Q: What does ML-DFT (r2SCAN) give for Zr2Rh4Ti2Te (I4/mmm)?
A: The mean sound speed is 2.6 km s⁻¹.

Task: estimate the ML-r2SCAN+U result for Ba₄LaP₂O₁₀ (P1).
Answer: mean sound speed 2.7 km s⁻¹

Q: What does ML-r2SCAN+U give for CuV₄Ge₂O₁₄ (P2₁)?
A: The mean sound speed is 4.2 km s⁻¹.

Task: estimate the ML-DFT (r2SCAN) result for strontium copper fluoride (SrCuF₆) (Fm-3m).
Answer: mean sound speed 2.6 km s⁻¹

Q: What does ML-DFT (r2SCAN) give for Ca₂AsN₂ (I-4)?
A: The mean sound speed is 3.4 km s⁻¹.

Task: estimate the ML-DFT (r2SCAN) result for calcium magnesium tin oxide (CaMg₃Sn₄O₁₂) (Im-3).
Answer: mean sound speed 4.5 km s⁻¹

Q: What does ML-DFT (r2SCAN) give for the Sc-Ti-Mn compound ScTi₄Mn₂ (I4/mmm)?
A: The mean sound speed is 3.3 km s⁻¹.

Task: estimate the ML-DFT (r2SCAN) result for dysprosium gold germanide (DyAu₂Ge) (Pnma).
Answer: mean sound speed 1.9 km s⁻¹

Q: What does ML-r2SCAN+U give for YAl3Ni4O12 (Im-3)?
A: The mean sound speed is 5.2 km s⁻¹.

Task: estimate the ML-DFT (r2SCAN) result for MgBaOS (Pca2₁).
Answer: mean sound speed 3.0 km s⁻¹

Task: estimate the ML-DFT (r2SCAN) result for thallium palladium fluoride (TlPd₂F₅) (Imma).
Answer: mean sound speed 1.6 km s⁻¹

Q: What does ML-DFT (r2SCAN) give for Bi₂YbO₄I (P4/mmm)?
A: The mean sound speed is 2.4 km s⁻¹.